This document contains no calculations or measurements, only machine-learned estimates of what each named method would give. Some random noise has been added.

In surrogate r2SCAN, the solute segregation energy (energy with the dopant at its preferred interface site less that with it in the semiconductor) associated with a single Mg atom replacing Si at the boundary between Si(001) and a film of amorphous Zr0.9Y0.1O1.95 (remark: an idealized interface; a learned potential made the glass) is -1.79 eV.
Here the binding energy (energy released when two neutral defects form a neutral pair) for the 1NN complex of Si occupying one F site with an empty Ca lattice site in fluorite CaF2 is given by surrogate HSE06 as 7.2 eV.
The relaxed adhesion energy (work per area to split the interface, minimized over which surface keeps the impurity) that surrogate r2SCAN+rVV10 assigns to Cu3Au(111) on TiO2(110) (rutile structure) with 0.81 ML of H where the two meet (remark: this method failed a lab check: a work of adhesion's change between two substrates) is about 1.1 J/m2.
The predicted work of adhesion (energy per area to part the interface into relaxed surfaces, leaving the impurity where the energy is lower) for the Cu3Au(111)/rutile-type IrO2(110) junction incorporating a sheet density of 2.5e14 Ti atoms per cm² (remark: not checked against measurements), using surrogate r2SCAN, is 1.2 J/m².
Surrogate HSE06 puts the pairwise binding energy for the nearest-neighbour configuration of As occupying one Ge site and the H_Si substitutional defect in SiGe (F-43m) (remark: all defects neutral) at 1.7 eV.
Within the surrogate r2SCAN approximation, the work of separation (relaxed, with the impurity staying on whichever surface gives the lower energy) for the Cu(001)-on-B-ended TiB2(0001) (aluminium diboride structure) interface carrying 11.4 atoms of Zr per square nanometre (remark: not checked against measurements) takes the value 3.4 J/m2.
In the case of the interface between TiN(001) and Ti-ended TiB2(0001) (aluminium diboride structure) containing 9.5 atoms of O per square nanometre (remark: not checked against measurements), the relaxed film-substrate work of separation from surrogate r2SCAN is about 1.3 J/m².
If surrogate r2SCAN+rVV10 is used for O-ended PtCoO2(0001) (delafossite structure) coated with Au(111), with 2.1 F atoms per square nanometre at the boundary (remark: this method has passed no lab check, and failed one on pairs that react), the resulting relaxed film-substrate work of separation is 0.6 J/m².
What does surrogate HSE06 give for the neutral complex binding energy of the nearest-neighbour pair of one Na atom in an interstitial position and the Ta_i defect in bulk hexagonal BN? 1.3 eV.
For one Sc atom in place of a host Be atom with Mg on the Be sublattice as its nearest neighbour in BeO (P63mc), the complex binding energy (sum of the two neutral formation energies minus that of the neutral pair) at the surrogate HSE06 level of theory is 0.2 eV.
